# Output of a DFT surrogate for known or invented materials

When aluminum sodium oxide glass (Na/(Al+Na) = 0.15) is calculated with ML-r²SCAN+rVV10 (remark: a learned potential made the glass), the Young's modulus is 129 GPa. We ran ML-r²SCAN on Co–Zr–Fe–P glass (65 at.% Co, 22 at.% Zr, 3 at.% Fe and 10 at.% P) (remark: a learned potential made the glass; the modulus is about 15% above a fully relaxed glass's) and found that its Young's modulus is 141 GPa. When lanthanum tantalum oxide glass (Ta/(La+Ta) = 0.23) is calculated with ML-r²SCAN+rVV10 (remark: a learned potential made the glass), the Young's modulus is 83 GPa. When Be–Ga–Se–S glass (22 at.% Be, 10 at.% Ga, 59 at.% Se and 9 at.% S) is calculated with ML-r²SCAN+rVV10 (remark: a learned potential made the glass), the Young's modulus is 28 GPa. We ran ML-r²SCAN+rVV10 on amorphous Ge25Se36Te39 (remark: a learned potential made the glass) and found that its Young's modulus is 17 GPa. When amorphous Ge59H41 oxide is calculated with ML-r²SCAN+rVV10 (remark: a learned potential made the glass), the Young's modulus is 44 GPa. We ran ML-r²SCAN+rVV10 on amorphous Sb8As8Ge8S76 (remark: a learned potential made the glass) and found that its Young's modulus is 13 GPa. We ran ML-r²SCAN on Zr–B glass (49 at.% Zr and 51 at.% B) (remark: a learned potential made the glass; the modulus is about 15% above a fully relaxed glass's) and found that its Young's modulus is 168 GPa. When amorphous Lu52P30Ti18 oxide is calculated with ML-r²SCAN+rVV10 (remark: a learned potential made the glass), the Young's modulus is 93 GPa. When amorphous Ga61Hf39 oxide is calculated with ML-r²SCAN+rVV10 (remark: a learned potential made the glass), the Young's modulus is 125 GPa. When In–Ge–Te–Se glass (19 at.% In, 56 at.% Ge, 10 at.% Te and 15 at.% Se) is calculated with ML-r²SCAN+rVV10 (remark: a learned potential made the glass), the Young's modulus is 51 GPa. We ran ML-r²SCAN+rVV10 on amorphous Zn70Se18W12 oxide (remark: a learned potential made the glass) and found that its Young's modulus is 66 GPa. When SiBKOx glass (Si:B:K = 54:40:6) is calculated with ML-r²SCAN+rVV10 (remark: a learned potential made the glass), the Young's modulus is 40 GPa. When PAlHfOx glass (P:Al:Hf = 40:31:29) is calculated with ML-r²SCAN+rVV10 (remark: a learned potential made the glass), the Young's modulus is 85 GPa. We ran ML-r²SCAN+rVV10 on amorphous Si77Mg18B5 oxide (remark: a learned potential made the glass) and found that its Young's modulus is 69 GPa. When Si-Ba-Hf-O-N glass (cation ratio Si:Ba:Hf = 80:14:6, N/(N+O) = 0.35) is calculated with ML-r²SCAN+rVV10 (remark: a learned potential made the glass), the Young's modulus is 100 GPa. When SiInGaAlOx glass (Si:In:Ga:Al = 42:29:15:14) is calculated with ML-r²SCAN+rVV10 (remark: a learned potential made the glass), the Young's modulus is 88 GPa. When Ta–H glass (66 at.% Ta and 34 at.% H, 1.891 g/cm3) is calculated with ML-r²SCAN+rVV10 (remark: a learned potential made the glass), the Young's modulus is 154 GPa. When BSiTaOx glass (B:Si:Ta = 57:29:14) is calculated with ML-r²SCAN+rVV10 (remark: a learned potential made the glass), the Young's modulus is 43 GPa. We ran ML-r²SCAN on Co–Al–Si–B glass (55 at.% Co, 29 at.% Al, 6 at.% Si and 10 at.% B) (remark: a learned potential made the glass; the modulus is about 15% above a fully relaxed glass's) and found that its Young's modulus is 171 GPa. We ran ML-r²SCAN+rVV10 on amorphous Zr45Al36Hf19 oxynitride with 50% N (remark: a learned potential made the glass) and found that its Young's modulus is 158 GPa. When amorphous Y36Zr31Al18Si15 oxide is calculated with ML-r²SCAN+rVV10 (remark: a learned potential made the glass), the Young's modulus is 119 GPa. When amorphous Ti53Si26In10Mg11 oxide is calculated with ML-r²SCAN+rVV10 (remark: a learned potential made the glass), the Young's modulus is 101 GPa. When Si0.267C0.733:H glass (10 at.% H, 2.766 g/cm3) is calculated with ML-r²SCAN+rVV10 (remark: a learned potential made the glass), the Young's modulus is 281 GPa.